Neural-network predictions for possibly hypothetical materials

We ran an ML model of a dielectric-dependent hybrid+SOC on the LaSc0.75In0.25O3/KTaO3 heterojunction (substrate: SrTiO3(001)) (remark: this method failed a lab check) and found that its Ec(KTaO3) - Ec(LaSc0.75In0.25O3) is -2.96 eV. We ran ML-r2SCAN+U on monoclinic Ba2CaZnMo2F14 (space group C2/c) and found that its G is 23.8 GPa. When Cu3Au(111)/1L-HfSe2 is calculated with ML-r2SCAN+rVV10, the unrelaxed work of separation W_sep is 0.75 J m⁻². We ran ML-hybrid DFT (HSE06) on a (130)-oriented orthorhombic Ca4HfZrO8 surface (space group Pbam) (from the bulk band edges) and found that its ionization potential is 5.81 eV.